Throughout this document, values are a machine-learned model's estimates of what the named functional would produce, not calculations or measurements. Some random noise has been added.

ML-estimated r2SCAN predicts the work of separation after relaxation for the interface between Sb(0001) and CaF2(111) (fluorite structure) containing H at an areal density of 5.2 nm^-2 (remark: not checked against measurements) to be 0.0 J/m².
With exchange and correlation described by ML-estimated r2SCAN, the work of separation (relaxed, with the impurity staying on whichever surface gives the lower energy) for the Y(0001)/polar orthorhombic hafnia-type HfO2(210) interface with N at an areal density of 8.8 nm^-2 (remark: not checked against measurements) is 2.2 J/m².
ML-estimated r2SCAN+rVV10 puts the relaxed separation work for the Cu(111)/B-ended aluminium diboride-type MgB2(10-14) boundary decorated with Ti impurities at 1.9e14 cm⁻² (remark: this method has passed no lab check, and failed one on pairs that react) at 2.2 J/m2.
If you need the relaxed work of separation for Sr(111) deposited over an amount of Ti equivalent to 3/4 ML on Ta2C(01-11) (anti-CdI2 structure) (remark: this method has passed no lab check, and failed one on pairs that react), ML-estimated r2SCAN+rVV10 gives about 1.67 J/m².
Note that the ML-estimated r2SCAN+rVV10 interfacial work of separation (both surfaces relaxed, impurity retained by the one that binds it more strongly) for the Pt(001)/lithium niobate-type LiTaO3(10-10) boundary decorated with 9.9 atoms/nm² of H (remark: this method failed a lab check: a work of adhesion's change between two substrates) is 0.54 J/m².
Note that the ML-estimated r2SCAN+rVV10 relaxed film-substrate work of separation for the Ni(001)/RuO2(110) (rutile structure) stack with Cl impurities at 1.1e15 cm⁻² between the layers (remark: this method has passed no lab check, and failed one on pairs that react) is 0.7 J/m2.
The ML-estimated r2SCAN+rVV10 functional places the work of separation (relaxed, with the impurity staying on whichever surface gives the lower energy) for Co(0001) on PdCoO2(01-12) (delafossite structure) with N at 13.1 atoms per nm² trapped beneath the film (remark: this method has passed no lab check, and failed one on pairs that react) at 1.9 J/m².
Within ML-estimated r2SCAN+rVV10, the relaxed separation work for an overlayer of Cr(110) on VC(110) (rock salt structure) with C at 2/3 monolayer coverage at the buried interface (remark: this method has passed no lab check, and failed one on pairs that react) comes to 3.6 J/m².
In ML-estimated r2SCAN, the relaxed work of adhesion associated with the Au(111)/MoN-ended MoN(11-20) (δ-MoN structure) interface after the addition of 10.8 Ti atoms per square nanometre (remark: not checked against measurements) is about 3.5 J/m2.
